Output of a DFT surrogate:

crystal & theory & remark & work of separation [J/m²] \\
\hline
LaScO3 (100)–La (111) interface & ML-r2SCAN+rVV10 & this method failed a lab check & 1.53 \\
polar orthorhombic hafnia-type ZrO2 (100)–La (111) interface & ML-r2SCAN+rVV10 & this method failed a lab check & 1.95 \\
SrO-terminated SrTiO3 (001)–Ir (001) interface & ML-r2SCAN+rVV10 & this method failed a lab check & 1.24 \\
CuZn(110) on Sr-ended SrHfO3(010) (orthorhombic perovskite structure) & ML-r2SCAN+rVV10 & this method failed a lab check & 0.90 \\